formula	space group	case	functional	remark	(0/+) defect level above the top of the valence band [eV]
WSc2O6	P42/mnm	hydrogen interstitial defect (H_{i})	ML-r2SCAN with HSE06 band edges	further charges may be stable	3.27
Ba2SeS	R-3m	Gd on Ba's site	ML-hybrid DFT (HSE06)	further charges may be stable; 4f levels left out	2.89
LaOF	R-3m	interstitial O	ML-r2SCAN with HSE06 band edges	further charges may be stable	0.94
MgAgPO4	P-1	silver self-interstitial (Ag_{i})	ML-hybrid DFT (HSE06)	further charges may be stable	3.17
GaZnAsS	R3m	tin incorporated on the gallium sublattice (Sn_{Ga})	ML-r2SCAN with HSE06 band edges	further charges may be stable	1.78
indium sulphide (In2S3)	R-3c	tin incorporated on the indium sublattice (Sn_{In})	ML-hybrid DFT (HSE06)	further charges may be stable	1.37
Cu2CdSiSeS3	Cm	Co on Cu's site	ML-DD-RSH-CAM	further charges may be stable	2.18
lithium orthogermanate (Li4GeO4)	Cmcm	fluorine incorporated on the oxygen sublattice (F_{O})	ML-hybrid DFT (HSE06)	further charges may be stable	4.37
Mg5SrNa2RbAs5	P63mc	aluminum incorporated on the magnesium sublattice (Al_{Mg})	ML-hybrid DFT (HSE06)	further charges may be stable	1.72
ordered Mg0.25Zn0.75S	I-42m	zinc-on-sulfur antisite (Zn_{S})	ML-hybrid DFT (HSE06)	further charges may be stable	2.22
αII-vanadium oxyphosphate	-	hydrogen interstitial defect (H_{i})	ML-hybrid DFT (HSE06)	further charges may be stable	1.83
YAgCu2O4	P-3m1	silver-on-copper antisite (Ag_{Cu})	ML-r2SCAN with HSE06 band edges	further charges may be stable	0.51
MnTi2S6	C2/m	S on Mn's site	ML-hybrid DFT (HSE06)	further charges may be stable	0.29
molybdenum ditelluride (MoTe2)	P63/mmc	cobalt incorporated on the molybdenum sublattice (Co_{Mo})	ML-r2SCAN+rVV10 with HSE06 band edges	further charges may be stable	0.34
GeMoO5	Ima2	Ta on Mo's site	ML-hybrid DFT (HSE06)	further charges may be stable	1.04
BaSi2O5	C2/c	Nb on Si's site	ML-hybrid DFT (HSE06)	further charges may be stable	4.19
MgZn7Se8	F-43m	W on Mg's site	ML-r2SCAN with HSE06 band edges	further charges may be stable	1.65
TiSr6O8	Fm-3m	gadolinium incorporated on the strontium sublattice (Gd_{Sr})	ML-r2SCAN with HSE06 band edges	further charges may be stable; 4f levels left out	3.80
Ba3ZnSb2O9	P-3m1	In on Zn's site	ML-r2SCAN with HSE06 band edges	further charges may be stable	2.13
CuMnTe	Pbca	oxygen incorporated on the tellurium sublattice (O_{Te})	ML-r2SCAN with HSE06 band edges	further charges may be stable	0.01
ScY3O6	Cmc21	oxygen self-interstitial (O_{i})	ML-r2SCAN with HSE06 band edges	further charges may be stable	0.83
antimony(III) sulfide (Sb2S3)	P-1	fluorine incorporated on the sulfur sublattice (F_{S})	ML-hybrid DFT (HSE06)	further charges may be stable	1.44
tungstic oxide (WO3)	P-1	hydrogen interstitial defect (H_{i})	ML-hybrid DFT (HSE06)	further charges may be stable	2.98
ordered Cd0.8Zn0.2Te	R3m	oxygen incorporated on the zinc sublattice (O_{Zn})	ML-hybrid DFT (HSE06)	further charges may be stable	0.13